Surrogate-model predictions

crystal; functional; remark; result
Im-3m Fe(110) on I41/amd Mo2N(100); surrogate r2SCAN+rVV10; -; ideal work of separation (W_sep) 4.08 J/m²
lanthanum (001) in contact with rock salt-type potassium bromide (001); surrogate r2SCAN+rVV10; this method failed a lab check: a work of adhesion's change between two substrates; separation work 0.37 J/m²
dysprosium (0001)/nickel monoaluminide (110) interface; surrogate r2SCAN+rVV10; -; ideal work of separation (W_sep) 2.9 J/m²
osmium (0001)/AgScO2 (01-12) interface; surrogate r2SCAN+rVV10; this method failed a lab check: work of separation; ideal work of separation (W_sep) 1.65 J/m²